These calculated values have been blurred a little, so none is exact

With approximate HSE06, we obtain for a Nb_Zr substitution beside a Mg_Zr substitution in monoclinic ZrO2 (remark: the host may rearrange around Mg_Zr–Nb_Zr(+2); the host may rearrange around Mg_Zr(+1)) a pair binding energy (Mg_Zr(+1) + Nb_Zr(+1) → Mg_Zr–Nb_Zr(+2)) of -0.4 eV.
With approximate HSE06, we obtain for W on Hf's site next to Y on Hf's site in Hf0.5Zr0.5O2 in hafnia's polar orthorhombic form, with Hf and Zr in alternate (001) planes a binding energy (positive if they attract) (Fermi level at mid-gap) of 0.23 eV.
Calculations on the 1NN complex of one Fe atom in place of a host Ga atom with a single Hf atom replacing Ga in β-Ga2O3 with approximate HSE06 yield an energy lowering upon pairing, Fe_Ga(-1) + Hf_Ga(+1) → Fe_Ga–Hf_Ga(0) of 0.12 eV.
Calculations on a vacancy left by a missing Mo atom and Ta at a site normally held by Mo on neighbouring sites in 2H-MoS2 with approximate HSE06 yield an energy lowering upon pairing, Ta_Mo(-1) + v_Mo(0) + h⁺ → Ta_Mo–v_Mo(0) of 0.69 eV.